{"formula": "NaF(100) grown on LiZnP(110)", "xc": "ML-r2SCAN+rVV10", "remark": "this method failed a lab check", "interface separation energy [J m-2]": 0.44}
{"formula": "Pm(0001) grown on Ca5P3O12F(11-20)", "xc": "ML-r2SCAN+rVV10", "remark": "this method failed a lab check", "interface separation energy [J m-2]": 0.96}
{"formula": "hexagonal La(0001) grown on RbHoSe2(0001)", "xc": "ML-r2SCAN+rVV10", "remark": "this method failed a lab check", "interface separation energy [J m-2]": 0.18}
{"formula": "hexagonal Co(0001) grown on tetragonal BaTiO3(100)", "xc": "ML-r2SCAN+rVV10", "remark": "this method failed a lab check", "interface separation energy [J m-2]": 1.72}
{"formula": "Ti2AlC(0001) grown on cubic CdSe(111)A", "xc": "ML-r2SCAN+rVV10", "remark": "this method failed a lab check", "interface separation energy [J m-2]": 2.82}
{"formula": "Fe2O3(01-12) grown on triclinic HfZrO4(001) [baddeleyite (001)]", "xc": "ML-r2SCAN+rVV10", "remark": "this method failed a lab check", "interface separation energy [J m-2]": 2.52}
{"formula": "Y2MoO6(100) grown on InN(10-10)", "xc": "ML-r2SCAN+rVV10", "remark": "this method failed a lab check", "interface separation energy [J m-2]": 1.34}
{"formula": "Im-3m Cs(110) on Fm-3m Rh(110)", "xc": "ML-r2SCAN+rVV10", "remark": "this method failed a lab check", "interface separation energy [J m-2]": 1.40}